1. TlCe6HO4I2·2H2O (P21/c, monoclinic), (100) surface, from the bulk band edges: ML-r²SCAN+rVV10 ionization potential 3.56 eV
2. MgAl12Si7 (Pm), (11-2) surface: ML-r2SCAN surface energy 0.87 J/m2
3. melt-quenched amorphous La2O3–HfO2 (80.2 mol% La2O3, 19.8 mol% HfO2): ML-r2SCAN (remark: a learned potential made the glass) static dielectric constant 26.3
4. TbAg2Ga3 (P6/mmm), (10-10) surface: ML-RPBE adsorption energy of CO by RPBE -0.70 eV
5. intermetallic Ti10In5Ga2Ag3 (P4/mmm, tetragonal): ML-PBEsol shear modulus 56 GPa
6. Na4MgAs2 (R-3m): ML-HSE06 estimated band gap 1.09 eV
7. RuO2(110)/ML SnSe2 contact: ML-r²SCAN+rVV10 unrelaxed work of separation 0.38 J/m²
8. C26H26N2O3S (P1, triclinic): ML-r²SCAN+rVV10 hole mass 13.0 m_e